Surrogate-model predictions

PdCoO2(01-12)/BaPd(111); estimated r²SCAN+rVV10; ideal work of separation (W_sep) 1.87 J/m²
P63/mmc Cr2AlC(0001) on P-3m1 AgScSe2(10-12); estimated r²SCAN+rVV10 (remark: this method failed a lab check: work of separation); ideal work of separation (W_sep) 2.4 J/m²
Pm-3m LaPd3(111) on Cmcm SrSn(010); estimated r²SCAN+rVV10; ideal work of separation (W_sep) 1.43 J/m²
Ba3V2O8(01-12)/Sb2S3(100); estimated r²SCAN+rVV10; ideal work of separation (W_sep) 0.41 J/m²
SrHg(100)/Al(110); estimated r²SCAN+rVV10; ideal work of separation (W_sep) 1.73 J/m²
LuPd(111)/FeNi3(100); estimated r²SCAN+rVV10; ideal work of separation (W_sep) 3.43 J/m²
PrHg(110)/Ag2O(110); estimated r²SCAN+rVV10 (remark: this method failed a lab check: work of separation); ideal work of separation (W_sep) 3.84 J/m²
P63/mmc Hf(10-10) on Pm-3m Pd3Sn(100); estimated r²SCAN+rVV10; ideal work of separation (W_sep) 4.55 J/m²
V2AlC(10-10)/TiO2(110) [P4_2/mnm]; estimated r²SCAN+rVV10 (remark: this method failed a lab check: work of separation); ideal work of separation (W_sep) 1.6 J/m²
Ni(001) bonded to PtSi(210) (MnP type); estimated r²SCAN+rVV10 (remark: this method has passed no lab check, and failed one on pairs that react); separation work 3.51 J/m²
Bi(01-15)/CoSn(0001); estimated r²SCAN+rVV10; ideal work of separation (W_sep) 2 J/m²
SrTl(111)/Ni3Ge(110); estimated r²SCAN+rVV10; ideal work of separation (W_sep) 2.48 J/m²
Au(100)/Ni2B(211); estimated r²SCAN+rVV10; ideal work of separation (W_sep) 3.05 J/m²
LaCu2(10-11)/SrMg2Sb2(0001); estimated r²SCAN+rVV10 (remark: this method failed a lab check: work of separation); ideal work of separation (W_sep) 1.43 J/m²
TbHg(110)/SrSn(010); estimated r²SCAN+rVV10; ideal work of separation (W_sep) 1.12 J/m²
P-3m1 TiTe2(0001) on Pnnm Ti2Se(110); estimated r²SCAN+rVV10; ideal work of separation (W_sep) 1.78 J/m²
TiSi(110)/Mg(10-11); estimated r²SCAN+rVV10; ideal work of separation (W_sep) 1.78 J/m²
Li(110)/TmMg(110); estimated r²SCAN+rVV10; ideal work of separation (W_sep) 1.44 J/m²
Pd(001) bonded to Y2Si2O7(110) (thortveitite type); estimated r²SCAN+rVV10 (remark: this method failed a lab check: a work of adhesion's change between two substrates); separation work 1.16 J/m²
CsCuO(110)/ZnSe(110); estimated r²SCAN+rVV10; ideal work of separation (W_sep) 0.27 J/m²
ScSb(100)/PbClF(001); estimated r²SCAN+rVV10 (remark: this method failed a lab check: work of separation); ideal work of separation (W_sep) 0.79 J/m²
Ti2O(10-10)/Ag(111); estimated r²SCAN+rVV10; ideal work of separation (W_sep) 3.22 J/m²
HoTl(100)/Mg3NF3(100); estimated r²SCAN+rVV10 (remark: this method failed a lab check: work of separation); ideal work of separation (W_sep) 1.25 J/m²
Rb2PtCl6(111)/RbDyS2(0001); estimated r²SCAN+rVV10; ideal work of separation (W_sep) 0.35 J/m²
Fm-3m Ag(100) on P213 CoSi(100); estimated r²SCAN+rVV10; ideal work of separation (W_sep) 2.22 J/m²
Ti(10-11)/MoN(11-20); estimated r²SCAN+rVV10; ideal work of separation (W_sep) 5.27 J/m²
ZrSi2(001)/Mg2SiO4(100); estimated r²SCAN+rVV10 (remark: this method failed a lab check: work of separation); ideal work of separation (W_sep) 0.92 J/m²
I4/mmm Ba2ZnN2(101) on P-3m1 CaMg2Bi2(0001); estimated r²SCAN+rVV10; ideal work of separation (W_sep) 1.1 J/m²
CaMg2Sb2(0001)/SrF2(111); estimated r²SCAN+rVV10; ideal work of separation (W_sep) 0.6 J/m²
NbGa3(101)/ε-GaSe(0001); estimated r²SCAN+rVV10 (remark: this method failed a lab check: work of separation); ideal work of separation (W_sep) 0.49 J/m²
P63/mmc Re(0001) on Pm-3n Mo3Ga(110); estimated r²SCAN+rVV10; ideal work of separation (W_sep) 5.21 J/m²
In(101) bonded to Li2SiO3(100) (lithium metasilicate type); estimated r²SCAN+rVV10 (remark: this method failed a lab check: a work of adhesion's change between two substrates); separation work 0.3 J/m²